Q: What does ML-r²SCAN+rVV10 with HSE06 band edges give for the silver(110)/ML antimony telluride contact (remark: this method failed a lab check)?
A: The electron barrier is -0.32 eV.

Task: estimate the ML-HSE06 with spin–orbit coupling result for the Hg0.375Zn0.625S0.3125Te0.6875/aluminum antimonide heterojunction, coherently strained to (001)-oriented In0.125Al0.875Sb (remark: this method failed a lab check).
Answer: electron barrier from the first layer into the second 0.99 eV

Task: estimate the ML-HSE06 result for ordered Mn2Se2.5S0.5 in #12.
Answer: predicted band gap 0.00 eV

Q: What does ML-HSE06 give for lithium incorporated on the strontium sublattice in SrZr(PO4)2 in #2 (remark: further charges may be stable)?
A: The transition level above valence band (0/-1) is 0.86 eV.

Task: estimate the ML-r²SCAN+U result for CuPO4·H2O in #15 (at 300 K).
Answer: isotopically pure lattice thermal conductivity 3.5 W/(m K)

Q: What does ML-rev-vdW-DF2 give for Li21La2Ge5O8 in #1?
A: The predicted band gap is 0.00 eV.

Task: estimate the ML-HSE06 result for fluorine incorporated on the oxygen sublattice in calcium oxide in #225 (remark: further charges may be stable).
Answer: transition level above valence band (+1/0) 5.35 eV

Task: estimate the ML-r²SCAN result for the (0001) surface of NaInSe2 in #166.
Answer: ionization energy 3.28 eV